All values below are estimates from a machine-learned model of what the named method would give, not calculations or measurements. Some random noise has been added.

Here the binding energy (positive if they attract) (between neutral defects) for the Mn(Al)–Mn(La) center in rhombohedral lanthanum aluminate is given by ML-HSE as 1.6 eV.
Going by ML-HSE, the binding energy Eb for neutral pair from neutral constituents (positive if bound) for the complex formed by Be substituting for B and a Ni interstitial in c-boron nitride should be about 5.32 eV.
In ML-HSE, the association energy (positive if bound) for neutral pair from neutral constituents associated with the H-Co pair (H$_{i}$–Co$_{Ga}$) in IGZO (No. 10, alloy in an ordered configuration) is 1.14 eV.
As for the 1NN complex of silicon at a site normally held by Mo with an adsorbed oxygen atom in single-layer MoSe<sub>2</sub>, the pair binding strength (energy by which the neutral pair lies below its separate neutral constituents) with ML-HSE comes out at 1.7 eV.
The table lists the ML-HSE pair binding energy for a defect pair in single-layer MoS<sub>2</sub> with the Se_S substitutional defect next to bromine substituting for S (remark: all defects neutral) as 0.4 eV.
When the complex formed by interstitial Ti and Sn replacing Ga in beta-gallium(III) oxide is treated with ML-HSE, the pairing energy for neutral pair from neutral constituents (energy released on pairing) is -1.22 eV.
We report the ML-HSE binding energy of the complex (neutral pair from neutral constituents, positive = bound) for a Sb–Ge defect pair (Sb_N–Ge_B) in h-BN as 1.9 eV.
[ML-HSE] The binding energy of the complex (neutral pair from neutral constituents, isolated defects minus complex) for the Ca–Nb complex (Ca_Ga–Nb_i) in ZnGaInO4 (No. 10, long-range-ordered alloy) is 4.0 eV.
Checked the ML-HSE E_bind for neutral pair from neutral constituents (isolated defects minus complex) for Au on Al's site next to Au on La's site in rhombohedral LaAlO3 (R-3c) and got 0.9 eV.
Next is Ga-site Cr complexed with Sb-site N in GaSb-I, where ML-HSE puts the Eb (neutral pair from neutral constituents, > 0 is attractive) at 1.0 eV.
Question: For Pd on In's site next to interstitial Zr in zinc-blende InP (F-43m), what is the binding energy for neutral defects (energy released on pairing) in ML-HSE? Answer: 2.1 eV.
The ML-HSE number for the pairing energy (positive if bound) for neutral pair from neutral constituents of a Mo–Cd defect pair (Mo_{Zn}–Cd_{Zn}) in ZnO is 0.76 eV.
At the ML-HSE level, the binding energy for neutral defects (energy cost of separating the pair) for Br on Se's site next to C on Se's site in zinc-blende ZnSe (F-43m) is 2.6 eV.
For Si on O's site next to interstitial H in α-Al2O3 (R-3c), the association energy (positive = bound) for neutral defects expected from ML-HSE is 4.0 eV.
The binding energy Eb (neutral defects, isolated defects minus complex) that ML-HSE assigns to the cobalt interstitial adjacent to vanadium incorporated on the aluminum sublattice in corundum (alumina) is 2.18 eV.
